Task: estimate the ML-hybrid DFT (HSE06) result for Rb3MgCd2F9 [P-3m1].
Answer: predicted bandgap energy 6.34 eV

Task: estimate the ML-DFT (r2SCAN) result for Hf2ZnC [P63/mmc, #194].
Answer: formation enthalpy -0.59 eV per atom

Task: estimate the ML-DFT (r2SCAN) result for Th2Zr5B4 [Fmmm].
Answer: G 64 GPa

Task: estimate the ML-r2SCAN+rVV10 result for bilayer TiOSb (remark: this method failed a lab check).
Answer: ideal work of separation 0.386 J/m2

Task: estimate the ML-HSE06+SOC result for the interface of Al0.75Ga0.25As0.8125P0.1875 with In0.3125Al0.0625Ga0.625As (substrate: AlAs0.8125Sb0.1875(001)) (remark: this method failed a lab check).
Answer: CBO (In0.3125Al0.0625Ga0.625As − Al0.75Ga0.25As0.8125P0.1875) -0.41 eV

Task: estimate the ML-hybrid DFT (HSE06) result for NiPtSe2Cl2 [R-3m, #166].
Answer: predicted bandgap energy 1.88 eV

Task: estimate the ML-r2SCAN+rVV10 result for P21/c La2SiO5(010) on Fm-3m ZrO2(110) (remark: this method failed a lab check).
Answer: work of separation W_sep 1.51 J/m2

Q: What does ML-r2SCAN+rVV10 give for glassy Si0.71C0.2O0.09 (mass density 2.205 g cm⁻³) (remark: a learned potential made the glass)?
A: The formation energy per atom is -0.04 eV per atom.

Task: estimate the ML-r2SCAN with HSE06 band edges result for Zr on La's site in La2ZnPtO6 [P21/c] (remark: further charges may be stable).
Answer: (+/0) level relative to the valence band maximum 2.44 eV

Q: What does ML-r2SCAN+rVV10 give for I4/m Zr5Te4(100) on Amm2 BaTiO3(010) (remark: this method failed a lab check)?
A: The work of separation W_sep is 0.92 J/m2.

Task: estimate the ML-DFT (r2SCAN) result for the (10-17) surface of Y3MgCo8 [R3m].
Answer: surface energy per unit area 1.62 J/m2

Task: estimate the ML-DFT (r2SCAN) result for the a-ZrO2/MoW interface (remark: a learned potential made the glass).
Answer: ideal work of separation with unrelaxed surfaces 2.97 J/m2

Q: What does ML-r2SCAN with HSE06's shift give for glassy Al0.69Hf0.26Si0.05O1.655 (remark: a learned potential made the glass; this method failed a lab check)?
A: The predicted Tauc gap energy E_T is 5.94 eV.

Task: estimate the ML-DFT (r2SCAN) result for Sr4Sc4Si7Ni3Pb5 [Pmm2, #25].
Answer: G 35.9 GPa

Task: estimate the ML-r2SCAN+rVV10 result for BaYCuTe3 [P21/m, #11] (remark: without LO-TO splitting).
Answer: highest phonon wavenumber at q = 0 (without LO–TO splitting) 177 cm⁻¹

Q: What does ML-hybrid DFT (HSE06) give for P on O's site in CaTe2O5 [P21/c] (remark: further charges may be stable)?
A: The (0/−) level relative to the valence band maximum is 2.93 eV.

Task: estimate the ML-DFT (r2SCAN) result for a neutral vacant O site in SrCu3O4 [Cmmm, #65] (O-rich chemical potentials).
Answer: formation energy 2.51 eV

Q: What does ML-DFT (r2SCAN) give for AgSn2 [Pnnm, #58]?
A: The G is 16.8 GPa.

Task: estimate the ML-r2SCAN+rVV10 with HSE06 band edges result for the RuAl (100)/PbCl2 (101) interface, lattice match 2 (remark: this method failed a lab check).
Answer: n-type SBH 1.23 eV

Task: estimate the ML-r2SCAN+rVV10 result for BaNi2SnSe4 [I222].
Answer: formation enthalpy -0.78 eV per atom

Task: estimate the ML-hybrid DFT (HSE06) result for Mg16Si7PoO32 [P-43m].
Answer: optical permittivity ε_opt 2.94

Task: estimate the ML-DFT-PBEsol result for the (101) surface of Y2Zn5Ga3 [P21].
Answer: electron work function 4.09 eV

Q: What does ML-r2SCANh give for Ba2CaSc5AuS11 [P212121]?
A: The formation enthalpy is -2.15 eV per atom.

Task: estimate the ML model of a learned potential result for glassy Ge0.31As0.19S0.5.
Answer: density ρ 3.30 g/cc

Q: What does ML-DFT (r2SCAN) give for Mn and S on each other's sites in Y4MnS7 [Cm, #8] (charge: 0)?
A: The antisite pair formation energy (nearby sites) is 4.56 eV.

Q: What does ML-r2SCAN+rVV10 with HSE06 band edges give for a Ni (001) coating on Li3PO4 (110) (lithiophosphate structure)?
A: The n-type SBH is 4.45 eV.

Task: estimate the ML-hybrid DFT (HSE06) result for RuPd5Mg2 [Immm, #71].
Answer: predicted bandgap energy 0.00 eV

Q: What does ML-r2SCAN+rVV10 give for glassy AlKOxNy (Al:K = 93:7, O:N = 84:16) (remark: a learned potential made the glass)?
A: The density ρ is 3.03 g/cc.

Task: estimate the ML-r2SCAN+rVV10 with HSE06 band edges result for a Sc-on-S antisite defect in CsCeScS5 [Cmcm, #63] (remark: further charges may be stable).
Answer: (+/0) level relative to the valence band maximum 1.30 eV

Task: estimate the ML-r2SCAN with HSE06 band edges result for C on N's site in Sn3N4 [P63/m] (remark: further charges may be stable).
Answer: (+/0) level relative to the valence band maximum 0.98 eV

Task: estimate the ML-DFT (r2SCAN) result for the a-HfO2/crystalline Ti3ScN4 interface, with 7 O/nm² at the interface (remark: a learned potential made the glass).
Answer: ideal work of separation with unrelaxed surfaces 4.62 J/m2

Q: What does ML-DFT (r2SCAN) give for the a-Al2O3/crystalline Zr3WC4 interface, with 4.5 O/nm² at the interface (remark: a learned potential made the glass; this method failed a lab check)?
A: The EWF is 3.88 eV.